Approximate values from a learned model (not first-principles results).

With ML-r2SCAN, we obtain for tetragonal Mg4MnPd5 (P4/mmm) an intrinsic resistivity at 300 K of 6.8 μΩ cm.
Calculations on Sc3Zr/amorphous ZrO2 with ML-r2SCAN (remark: a learned potential made the glass; this method failed a lab check) yield an effective workfunction Φ_eff of 3.60 eV.
With ML-PBEsol, we obtain for the orthorhombic HoScAl(001) surface (Pnma) a surface energy per unit area of 1.40 J m⁻².
Calculations on the (110) surface of Ta5CrGe2S4O14 (Cm) with ML-r2SCAN+rVV10 yield a valence band maximum below the vacuum level of 6.16 eV.